Surrogate-model predictions

compound & method & remark & work of separation [J/m²] \\
\hline
N-terminated TaN(0001) (tungsten carbide type) with a Pt(001) overlayer & ML-predicted r2SCAN+rVV10 & this method has passed no lab check, and failed one on pairs that react & 2.77 \\
Pmmn Cu3Al(001) on P-3m1 Sc2C(01-11) & ML-predicted r2SCAN+rVV10 & - & 2.56 \\